Formula & Functional & Remark & Schottky barrier Φn [eV] \\
\hline
Pnma NiSi(001)/R3̄c InF₃(011̄2) stack & ML-r²SCAN+rVV10 with HSE06 band edges & this method failed a lab check & 0.66 \\